Machine-learning estimates for real and hypothetical materials

Calculations on ZnIn₂SnAs₄(102) (I4̄2m, #121) with ML-r²SCAN+rVV10 yield a surface energy per unit area of 0.75 J m⁻².

With ML-r²SCAN, we obtain for HfNiSn₂(113) (P4/nmm, #129) a surface energy per unit area of 1.13 J m⁻².

Calculations on Ga₄TiO₈(101̄4) (R3̄m, #166) with ML-r²SCAN yield a surface energy per unit area of 1.01 J m⁻².

With ML-r²SCAN+rVV10, we obtain for CsBr₂Cl₅(011̄) (P1̄, #2) a surface energy per unit area of 0.16 J m⁻².

Calculations on Ca₃LaAsS₃(310) (I4̄3m, #217) with ML-r²SCAN+rVV10 yield a surface energy per unit area of 0.89 J m⁻².

With ML-r²SCAN+rVV10, we obtain for Y₃In₂O₅(OH)₅(210) (Pmn2₁, #31) a surface energy per unit area of 1.14 J m⁻².

With ML-r²SCAN, we obtain for L12 VCo₃(110) a surface energy per unit area of 2.91 J m⁻².

Calculations on SrB₂C₂(321) (I4/mcm, #140) with ML-r²SCAN yield a surface energy per unit area of 1.36 J m⁻².

With ML-r²SCAN+rVV10, we obtain for Tl₂PbSn(110) (Pbcm, #57) a surface energy per unit area of 0.47 J m⁻².

With ML-r²SCAN, we obtain for Li₅CaNi₂ScTaO₁₀(151) (C2, #5) a surface energy per unit area of 0.96 J m⁻².

With ML-r²SCAN+rVV10, we obtain for the (110) surface of CsOH (I4/m) a surface energy per unit area of 0.27 J m⁻².

With ML-r²SCAN+U+rVV10, we obtain for LiCrF₆(011̄) (P1̄, #2) a surface energy per unit area of 0.21 J m⁻².

With ML-r²SCAN, we obtain for the (011) surface of YHf5Si4 (Amm2) a surface energy per unit area of 1.96 J m⁻².

With ML-LDA, we obtain for Tm₃Mg₂Al₂(010) (Cmmm, #65) a surface energy per unit area of 1.11 J m⁻².

With ML-r²SCAN, we obtain for ScGa₂(110) (Imma, #74) a surface energy per unit area of 1.17 J m⁻².

With ML-r²SCAN, we obtain for TbBiV₂O₈(100) (I4̄m2, #119) a surface energy per unit area of 0.51 J m⁻².

Calculations on NaPbRhF₆(110) (P4₂nm, #102) with ML-r²SCAN yield a surface energy per unit area of 0.47 J m⁻².

With ML-r²SCAN+rVV10, we obtain for the (111) surface of CuInSnS4 (P4122) a surface energy per unit area of 0.69 J m⁻².

With ML-r²SCAN, we obtain for V₄W₂Al₃(010) (P1̄, #2) a surface energy per unit area of 2.40 J m⁻².

Calculations on SrNiSiN(113) (P4/nmm, #129) with ML-r²SCAN yield a surface energy per unit area of 1.07 J m⁻².

Calculations on Ce₂O₂Se(0001) (P3̄m1, #164) with ML-r²SCAN yield a surface energy per unit area of 0.84 J m⁻².

With ML-r²SCAN+rVV10, we obtain for the (10-2) surface of Sr2HgO2I2 (P21/c) a surface energy per unit area of 0.39 J m⁻².

Calculations on HfTa₂Cr₂W₁₂Fe₂(201) (Cmmm, #65) with ML-r²SCAN yield a surface energy per unit area of 3.30 J m⁻².

Calculations on the (114) surface of Co3Ga4 (I41/amd) with ML-r²SCAN yield a surface energy per unit area of 1.48 J m⁻².

Calculations on Ti₈Sn(112̄0) (R3̄, #148) with ML-r²SCAN yield a surface energy per unit area of 1.85 J m⁻².

Calculations on Nb₂WRe₅N₁₂(001) (Cm, #8) with ML-r²SCAN yield a surface energy per unit area of 1.98 J m⁻².

With ML-r²SCAN, we obtain for LaSiP₃(001) (P2₁/c, #14) a surface energy per unit area of 0.74 J m⁻².

Calculations on the (102) surface of Rb4FeCrO8 (P21/m) with ML-r²SCAN yield a surface energy per unit area of 0.27 J m⁻².

With ML-r²SCAN, we obtain for Ca₂ScVO₆(111̄) (P2₁/c, #14) a surface energy per unit area of 1.10 J m⁻².

Calculations on Sc₅MgAl₃(112̄0) (P6₃/mcm, #193) with ML-PBEsol yield a surface energy per unit area of 1.44 J m⁻².

Calculations on the (001) surface of CsCuHfTe3 (Cmcm) with ML-r²SCAN yield a surface energy per unit area of 0.28 J m⁻².

With ML-r²SCAN+rVV10, we obtain for SrIBr(001) (Pnma, #62) a surface energy per unit area of 0.32 J m⁻².